Surrogate-model predictions

- FePt(001) deposited on WC(10-10): estimated r2SCAN+rVV10 work of separation 4.85 J/m²
- LaPb<sub>3</sub>(110) deposited on AlN(11-20): estimated r2SCAN+rVV10 (remark: this method failed a lab check: work of separation) work of separation 1.01 J/m²
- I4/mmm WSi2(110) on Fm-3m Pd(110): estimated r2SCAN+rVV10 work of separation 4.36 J/m²
- Co<sub>2</sub>AlSi<sub>2</sub>(0001) deposited on tetragonal PbTiO<sub>3</sub>(100): estimated r2SCAN+rVV10 (remark: this method failed a lab check: work of separation) work of separation 1.19 J/m²
- LaGaO<sub>3</sub>(100) (orthorhombic perovskite type) covered by Al(001): estimated r2SCAN+rVV10 (remark: this method failed a lab check: a work of adhesion's change between two substrates) work of separation 1.57 J/m²
- SrHfO<sub>3</sub>(010) deposited on Pb<sub>2</sub>OClF(010): estimated r2SCAN+rVV10 work of separation 0.56 J/m²
- Pm-3m LaMg(100) on F-43m GaSb(100): estimated r2SCAN+rVV10 (remark: this method failed a lab check: work of separation) work of separation 2.51 J/m²
- PtCoO<sub>2</sub>(01-12) deposited on ScB<sub>2</sub>(0001): estimated r2SCAN+rVV10 work of separation 4.44 J/m²
- NbAs<sub>2</sub>(10-1) deposited on HfSi<sub>2</sub>(021): estimated r2SCAN+rVV10 work of separation 1.62 J/m²
- P6/mmm ThNi2(10-10) on P-3m1 AgScSe2(10-12): estimated r2SCAN+rVV10 (remark: this method failed a lab check: work of separation) work of separation 2.03 J/m²
- ZrRu(110) deposited on Ta<sub>2</sub>N(0001): estimated r2SCAN+rVV10 work of separation 4.68 J/m²
- P63/mmc Dy(0001) on R-3m RbHoS2(10-11): estimated r2SCAN+rVV10 (remark: this method failed a lab check: work of separation) work of separation 1.29 J/m²